Estimates, from a fitted model

The ML-estimated Young's modulus of Sm3Rh0.44Ta0.56O7 is on the order of 176 GPa.

The ML-estimated Young's modulus of Hf2GeC is on the order of 233 GPa.